ML-r2SCAN predicts that monoclinic O₄PPbRb [P2₁/m] has an effective mass of a hole (m*h) of 3.9 m_0.